Predictions of a model fitted to DFT:

K4HgMo3O12 [C2/c] by ML-r2SCAN -> predicted band gap 3.42 eV
LaBi6O4(AsO4)4 [P-1] by ML-r2SCAN -> predicted band gap 0.04 eV
ErNb3O6 [Pbam] by ML-r2SCAN (remark: 4f levels left out) -> predicted band gap 1.12 eV
Sc6RuAl [I4/mmm] by ML-r2SCAN -> predicted band gap 0.00 eV